Surrogate-model predictions

Task: estimate the ML-HSE06 result for the V_Ge defect adjacent to the Zn_Ge substitutional defect in diamond-cubic Ge.
Answer: energy gain upon Zn_Ge(-2) + v_Ge(0) → Zn_Ge–v_Ge(-2) 0.99 eV

Task: estimate the ML-HSE06 result for In on Zr's site next to interstitial N in HfZrO4 (Pc) (an ordered alloy) (remark: shallow levels aren't counted).
Answer: +1/0 level below the conduction band minimum 3.37 eV

Q: What does surrogate HSE06 give for the first-neighbour pair formed by the Si monovacancy and the Lu-on-C substitution in 4H-SiC (remark: shallow levels aren't counted)?
A: The energy of the -1/-2 transition above the valence band top is 2.69 eV.

Q: What does ML-estimated HSE06 give for Ba on Zr's site next to interstitial vanadium (V, which isn't a vacancy) in monoclinic ZrO2 (P21/c) (remark: shallow levels aren't counted)?
A: The (−3/−2) level relative to the valence band maximum is 5.14 eV.

Task: estimate the ML-HSE06 result for Fe on In's site next to interstitial vanadium (V, which isn't a vacancy) in CuAu-I ordered InGaAs2 (P-4m2) (an ordered alloy) (remark: shallow levels aren't counted).
Answer: charge-state transition level (0/+) under the CBM 0.22 eV

Task: estimate the ML-HSE06 result for a complex of the Ca-on-Hf substitution and Ca at a site normally held by Hf at nearest-neighbour separation in monoclinic HfO2 (remark: shallow levels aren't counted).
Answer: energy of the -2/-4 transition above the valence band top 2.04 eV

Q: What does surrogate r2SCAN give for Au on interstitial sites in charge state +1 in bulk 2H-WSe2?
A: The diffusion barrier is 0.73 eV.

Task: estimate the ML-estimated HSE06 result for a complex of the Si_O substitutional defect and Ca occupying one Ga site at nearest-neighbour separation in β-Ga2O3.
Answer: fixed-charge binding energy for Ca_Ga(-1) + Si_O(+1) → Ca_Ga–Si_O(0) 0.82 eV